Provenance: each value below was estimated by a machine-learned model emulating the named method, and none was calculated or measured. Some random noise has been added.

This section concerns an extra C atom between lattice sites at the interface of Ge(100) with an overlayer of Sr (remark: an idealized interface), whose minimum segregation energy (interface minus semiconductor interior, at the most favourable site) in estimated r²SCAN is -3.2 eV.
For reference, the estimated r²SCAN best-site segregation energy for the Pt interstitial placed at the Hf2Cu-on-Si(100) interface (remark: an idealized interface) is -3.4 eV.
Entry for Zr on Si(111) with the Li interstitial at the interface (remark: an idealized interface): estimated r²SCAN segregation energy (best interface site versus semiconductor bulk, negative values favour pile-up) = about -0.7 eV.
In the case of In at a site normally held by Si at the buried interface of a-SnO2-covered Si(100) (remark: an idealized interface; a learned potential made the glass), the segregation energy (minimum dopant energy over interface sites minus its energy within the semiconductor) from estimated r²SCAN is about 0.14 eV.
